Surrogate-model predictions

[ML-predicted r²SCAN+rVV10] F-43m InP(100) on Fd-3m CoCr2O4(100): work of separation = 2.35 J/m²
[ML-predicted r²SCAN+rVV10] P42/mnm TaO2(110) on Ibam Ba2ZnSb2(010) (remark: this method failed a lab check: work of separation): work of separation = 0.83 J/m²
[ML-predicted r²SCAN+rVV10] RuAl(110) in contact with brookite-type TiO2(001) (remark: this method failed a lab check: a work of adhesion's change between two substrates): work of separation = 1.52 J/m²
[ML-predicted r²SCAN+rVV10] CuTe(001) covered by ScB2(10-11): work of separation = 0.91 J/m²